ML-r2SCAN meta-GGA gives Ba3Sr21Mg7MnO8 (P-3m1) an optical dielectric constant (imaginary part, 633 nm) of 6.7.

ML-r2SCAN meta-GGA gives Co₁₂Ga₁₀Zn₆YBa₄ (Cccm, No. 66) an optical dielectric constant (imaginary part, 633 nm) of 18.6.

ML-r2SCAN meta-GGA gives PtIr₁₆Ga₁₂Ta₃ (Pmmm, No. 47) an optical dielectric constant (imaginary part, 633 nm) of 20.5.

ML-r2SCAN meta-GGA gives Pd2TeGa2 (P63/mmc) an optical dielectric constant (imaginary part, 633 nm) of 17.8.